Estimates, from a fitted model

Columns: ML-estimated lattice contribution to the thermal conductivity [W/m·K]; ML-estimated bulk modulus [GPa]; ML-estimated highest optical phonon frequency [cm⁻¹]; ML-estimated thermal conductivity [W/(m K)]; ML-estimated Debye temperature [K]
TlVS2 | 2.00 51 381 1.30 217
cubic Nb0.8CoSb0.9As0.1 [F-43m, cubic] | 3.77 150 298 5.3 376
Nb0.8CoTc0.02Sb0.98 | 4.02 150 285 6.0 367
ZrHfBi | 5.6 100 207 10.3 198
Bi1.84La0.16Te3 | 0.86 36 139 1.05 161
GaInSe3 | 1.89 36 284 1.05 203
Mo3Ir9S22 | 16.9 130 479 9.6 335
In2S2.7Se0.3 [I41/amd] | 1.82 57 352 1.61 242
La3Rh4Al4 | 2.97 100 331 11.0 250
PdGe3 | 2.50 110 236 18.3 303
MgPt | 10.6 130 247 175 297
AlPdFe2 | 7.9 150 297 32.8 357
Ag0.995Rh0.005As2 | 0.71 65 246 4.90 215
LaOSn | 4.14 66 423 13.0 232
SrCu2Ge | 3.32 60 231 29.0 263
HoMg2Bi2 | 3.71 43 228 3.25 213